Properties predicted by machine learning.

We ran ML-r²SCAN with HSE06 band edges on ScGa on O-terminated diamond(111) (remark: this method failed a lab check) and found that its n-type barrier height is 3.89 eV.
We ran ML-r²SCAN with HSE06 band edges on the interface between AuSn and ZnO(000-1) (remark: this method failed a lab check) and found that its n-type barrier height is 0.21 eV.
We ran ML-r²SCAN with HSE06 band edges on WSi2 on diamond(111) (remark: this method failed a lab check) and found that its n-type barrier height is 4.43 eV.
When Zr2Ni on InAs(001) is calculated with ML-r²SCAN with HSE06 band edges (remark: this method failed a lab check), the n-type barrier height is -0.43 eV.